Estimated by a model fitted to DFT

When Zr2Se(110) grown on GeS(001) is calculated with estimated r2SCAN+rVV10 (remark: this method failed a lab check: work of separation), the work of separation is 2.6 J/m².
We ran estimated r2SCAN+rVV10 on Fd-3m ZrW2(110) on Fm-3m Ag(111) and found that its work of separation is 3 J/m².
When CoGa3(001) grown on Zn2SnO4(001) [spinel (100)] is calculated with estimated r2SCAN+rVV10 (remark: this method failed a lab check: work of separation), the work of separation is 2 J/m².
When TiAl(110) grown on TlInTe2(211) is calculated with estimated r2SCAN+rVV10 (remark: this method failed a lab check: work of separation), the work of separation is 1.3 J/m².
We ran estimated r2SCAN+rVV10 on Pt6Si5(001) grown on Pt(111) and found that its work of separation is 4.6 J/m².
We ran estimated r2SCAN+rVV10 on trigonal SiO2(10-10) grown on HfS2(0001) and found that its work of separation is 0.8 J/m².
When Na(111) grown on GeSe(100) is calculated with estimated r2SCAN+rVV10 (remark: this method failed a lab check: work of separation), the work of separation is 0.7 J/m².
We ran estimated r2SCAN+rVV10 on ThN(100) grown on Zr3Si(100) and found that its work of separation is 2.4 J/m².